Crystal & Space group & System & Method & Remark & Result \\
\hline
P4$_3$2$_1$2 Y$_2$Ge$_2$O$_7$(100)/P6$_3$/mmc WSe$_2$(0001) & - & - & ML-r²SCAN+rVV10 with HSE06 band edges & - & valence band offset (Y$_2$Ge$_2$O$_7$ relative to WSe$_2$) -3.90 eV \\
orthorhombic NiTiGe & No. 62 & Ti–Ni antisite pair, charge: 0 & ML-r2SCAN & - & close anti-site pair energy 2.12 eV \\
Cmcm NiB(110) on F-43m AgI(100) & - & - & ML-r²SCAN+rVV10 with HSE06 band edges & this method failed a lab check & φ$_{Bn}$ 1.33 eV \\
In$_{0.125}$Ga$_{0.875}$As–In$_{0.25}$Ga$_{0.75}$Sb heterointerface (substrate: InP(001)) & - & - & ML-HSE06 with spin–orbit coupling & this method failed a lab check & valence band offset (In$_{0.125}$Ga$_{0.875}$As relative to In$_{0.25}$Ga$_{0.75}$Sb) -0.79 eV \\
monoclinic FeSc$_3$Si$_3$ (001) & No. 12 & - & ML-r2SCAN & - & surface energy γ 1.50 J/m^2 \\
orthorhombic Sn$_2$Ag$_2$Ca (010) & No. 63 & - & ML-RPBE & - & N adsorption energy (RPBE) 0.97 eV \\
Sr2YTa3O11 & Immm & Y and Sr on each other's sites, charge: 0 & ML-r2SCAN & - & close anti-site pair energy 0.44 eV \\
orthorhombic Cu$_{11}$Sb$_3$ & No. 38 & - & ML-r2SCAN & - & predicted VBM–CBM gap 0.00 eV \\
triclinic GaSc$_2$La$_2$AcO$_9$ & No. 1 & - & ML-r²SCAN+U & - & bulk elastic modulus 165 GPa \\
monoclinic WTi$_3$Si$_4$ & No. 6 & - & ML-r2SCAN & - & predicted VBM–CBM gap 0.00 eV \\
F-43m NbRuSb(110) covered by Pnma GdGaO$_3$(001) & - & - & ML-r²SCAN+rVV10 & this method failed a lab check & separation work 2.29 J/m^2 \\
I4/mmm TiH$_2$(112)/P-4m2 Ga$_2$AsP(100) [zincblende (110)] contact & - & - & ML-r²SCAN+rVV10 with HSE06 band edges & this method failed a lab check & φ$_{Bn}$ 1.07 eV \\
cubic AlGa$_7$Sb$_8$ & No. 216 & point defect Si$_{Ga}$ & ML-HSE06 & further charges may be stable & (+/0) thermodynamic transition level above the valence band edge 0.95 eV \\
rhombohedral SnNa$_4$Te$_2$Se$_4$O$_4$ & No. 166 & - & ML-r²SCAN+rVV10 & - & effective mass (holes) 1.22 m0 \\
monoclinic SnBa$_3$Si$_2$O$_8$ & No. 5 & - & ML-r2SCAN & - & effective mass (holes) 3.4 m0 \\
Pmn2$_1$ Cu$_2$CdSiS$_4$(110) covered by R-3m MgCN$_2$(01-12) & - & - & ML-r²SCAN+rVV10 & this method failed a lab check & separation work 0.40 J/m^2 \\
melt-quenched amorphous Si$_{0.72}$Ca$_{0.17}$Y$_{0.11}$O$_x$N$_y$ (N/(N+O) = 0.38) & - & - & ML-r²SCAN+rVV10 & a learned potential made the glass & ρ 3.08 g cm⁻³ \\
crystalline Ti$_3$WN$_4$/amorphous HfSiO$_4$ & - & - & ML-r2SCAN & a learned potential made the glass; this method failed a lab check & effective work function of the metal on the dielectric 3.94 eV \\
WSi$_2$(110)/1L-SnSe junction & - & - & ML-r²SCAN+rVV10 with HSE06 band edges & this method failed a lab check & φ$_{Bn}$ 0.58 eV \\
orthorhombic Fe$_3$NaK$_2$O$_6$ & No. 36 & - & ML-HSE06 & - & optical permittivity ε$_{opt}$ 3.33 \\
monoclinic InCu$_2$Ca$_2$Ge$_3$ & No. 8 & - & ML-r2SCAN & - & heat of formation -0.44 eV per atom \\
Ba(110) deposited on ZnO(10−10) (wurtzite type) & - & - & ML-r²SCAN+rVV10 with HSE06 band edges & - & φ$_{Bn}$ -0.52 eV \\
V3HoC4 & P-3m1 & - & ML-r2SCAN & - & modulus of rigidity (G) 160 GPa \\
Fm-3m ZrN(100) covered by P4/mbm YB$_4$(100) & - & - & ML-r²SCAN+rVV10 & this method failed a lab check & separation work 2.23 J/m^2 \\